# Output of a DFT surrogate for known or invented materials (not first-principles results)

compound	space group	system	method	remark	result
lutetium zinc oxide Lu2ZnO4	Fd-3m	-	ML-r²SCAN	-	bulk modulus B_0 150 GPa
nickel yttrium rhodium oxide Ni3YRhO6	R-3c	paired Ni-on-Y and Y-on-Ni antisites, charge: 0	ML-r²SCAN	-	site-exchange energy for two neighboring atoms 1.40 eV
Yb10Th5Al9	Pmmn	(120) surface	ML-r²SCAN	-	E_vac − E_F 3.25 eV
Ba7Cl2F12(100)	Pnma	-	ML-r²SCAN	-	IP 6.78 eV
BaSrMgTe3	Pnma	-	ML-r2SCAN and r2SCAN+rVV10	-	static relative permittivity 11.9
scandium beryllium boride Sc4BeB6	Cmmm	-	ML-r²SCAN	-	shear elastic modulus 150 GPa
cubic KCl(100) deposited on monoclinic Ir4Si5(001), fit 4	-	-	ML-r2SCAN+rVV10	this method failed a lab check	work per unit area to separate the interface into two free surfaces 0.46 J m-2
intermetallic Y2Mn3Al8Cu4	P42/mmc	-	ML-r²SCAN	-	bulk modulus B_0 97 GPa